# ML estimates for possibly hypothetical materials (not simulated directly)

## PdBi3 in Im-3
ML-DFT (r2SCAN) results
predicted VBM–CBM gap: 0.00 eV

## Mg9Sc9V3Cu8Pt5 in P1
ML-DFT (r2SCAN) results
predicted VBM–CBM gap: 0.00 eV